Machine-learning estimates, not calculations

When the complex formed by interstitial N and a Zr vacancy defect in HZO [Pc, no. 7] (an ordered alloy) is calculated with estimated HSE06, the pairing energy (neutral defects, positive = bound) is 5.1 eV. We ran ML-estimated HSE06 on the complex formed by the O self-interstitial and In-site Re in cubic indium(III) oxide and found that its pairing energy (Re_In^•• + O_i^× -> (Re_In-O_i)^••, positive = bound) is 1.87 eV. We ran ML-estimated HSE06 on the complex formed by interstitial H and interstitial F in zinc-blende gallium arsenide [F-43m, no. 216] and found that its pairing energy (neutral defects, positive = bound) is 2.2 eV. We ran ML-HSE06 on Cr on Si's site next to Sb on C's site in 4H-SiC [P63mc] and found that its pairing energy (Cr_Si^× + Sb_C^• -> (Cr_Si-Sb_C)^•, positive = bound) is 0.71 eV. We ran ML-predicted HSE06 on the complex formed by As-site O and Al-site Ag in zinc-blende aluminum arsenide and found that its pairing energy (Ag_Al′′ + O_As^• -> (Ag_Al-O_As)′, positive = bound) is 1.76 eV. When Nb on B's site next to interstitial Na in BN [F-43m] is calculated with surrogate HSE06, the pairing energy (Nb_B′ + Na_i^• -> (Nb_B-Na_i)^×, positive = bound) is 1.95 eV. When the complex formed by Si-site Sc and Si-site Cd in alpha-quartz silica is calculated with ML-predicted HSE06, the pairing energy (Cd_Si^× + Sc_Si′ -> (Cd_Si-Sc_Si)′, positive = bound) is 1.08 eV. When the complex formed by Ga-site Re and P-site C in 3C-gallium phosphide is calculated with ML-predicted HSE06, the pairing energy (neutral defects, positive = bound) is 1.55 eV.